Estimated by a model fitted to DFT

corundum alumina [R-3c], diffusion of Al-site Sb via Al vacancies, triply negative
functional: surrogate DFT-r2SCAN
migration barrier: 2.54 eV

silicon, interstitial Cr atom neighboring a N substitutional
functional: estimated DFT-HSE06
remark: shallow levels aren't counted
ε(+/0) − E_v: 0.23 eV

polar orthorhombic hafnium oxide [Pca21], Pd_i diffusion, net charge +4
functional: surrogate DFT-r2SCAN
migration barrier: 3.18 eV

4H-silicon carbide [P63mc], H substitutional on C neighboring a B substitutional on C
functional: ML-DFT-HSE06
remark: shallow levels aren't counted
ε(-/2-) − E_v: 1.79 eV

zinc oxide, Zn vacancy defect neighboring an Ag substitutional on Zn
functional: estimated DFT-HSE06
E_b for Ag_Zn^{0} + Vac_Zn^{-} → (Ag_Zn-Vac_Zn)^{-} (> 0 is attractive): 0.68 eV

monoclinic ordered Hf0.5Zr0.5O2 [Pc], interstitial C atom neighboring a Si substitutional on Zr, compositionally ordered alloy
functional: ML-estimated DFT-HSE06
remark: shallow levels aren't counted
ε(2+/0) − E_v: 3.35 eV

tetragonal zirconia [P42/nmc], Pt_i diffusion, singly positive
functional: ML-predicted DFT-HSE06
migration barrier: 1.35 eV

aluminum nitride, Zr substitutional on Al neighboring a Sn substitutional on Al
functional: estimated DFT-HSE06
E_b for Sn_Al^{-} + Zr_Al^{0} → (Sn_Al-Zr_Al)^{-} (> 0 is attractive): 1.15 eV

gallium nitride, interstitial F atom neighboring an interstitial Cl atom
functional: ML-DFT-HSE06
E_b for Cl_i^{+} + F_i^{0} → (Cl_i-F_i)^{+} (> 0 is attractive): 1.06 eV

zinc-blende GaAs [F-43m], In on Ga's site next to interstitial N
functional: ML-estimated DFT-HSE06
remark: shallow levels aren't counted
E_c − ε(0/-): 0.61 eV

zinc selenide, Se vacancy defect neighboring a Ge substitutional on Zn
functional: estimated DFT-HSE06
E_b for Ge_Zn^{2+} + Vac_Se^{0} → (Ge_Zn-Vac_Se)^{2+} (> 0 is attractive): 0.92 eV

argutite (germanium dioxide), Zn substitutional on Ge neighboring a Sb substitutional on Ge
functional: ML-DFT-HSE06
E_b for Sb_Ge^{+} + Zn_Ge^{0} → (Sb_Ge-Zn_Ge)^{+} (> 0 is attractive): 0.25 eV

alpha-quartz silica, interstitial Cr atom neighboring a B substitutional on Si
functional: ML-estimated DFT-HSE06
E_b for neutral defects (> 0 is attractive): 4.81 eV

zircon-type hafnium silicate, interstitial Ni atom neighboring an interstitial H atom
functional: estimated DFT-HSE06
E_b for H_i^{+} + Ni_i^{2+} → (H_i-Ni_i)^{3+} (> 0 is attractive): -0.68 eV